Q: What does ML-DFT (r2SCAN) give for tetragonal MnPd3Sc4 in P42/m (remark: probably metallic, and in good metals electrons carry most of the heat)?
A: The minimum lattice contribution to the thermal conductivity is 0.777 W m⁻¹ K⁻¹.